Y4SnSbN [Cm]
functional: ML-DFT-r2SCAN
formation energy per atom: -1.2 eV/atom

Fe$_4$Rh$_5$Au [#123]
functional: ML-DFT-r2SCAN
plasma frequency: 4.7 eV